These calculated values have been blurred a little, so none is exact

rutile SnO2, Sc substituting Sn and migrating via a Sn vacancy carrying total charge -5; approximate r2SCAN (remark: r2SCAN's barrier changed by -0.33 eV from the smaller supercell to the larger, so it may not be converged in the cell's size; The guest and the vacancy have formal charges of one sign, so they may repel, and be kept together only by the definition); long-range migration barrier (in all three dimensions): 2.48 eV
ZnO (P63mc), interstitial Ga diffusion, wurtzite, charge +3; approximate r2SCAN (remark: In r2SCAN a form with the displaced host atom further from the guest, or the host further rearranged, lies up to 0.3 eV below the lowest compact form); migration barrier (within the (0 0 1) plane): 1.16 eV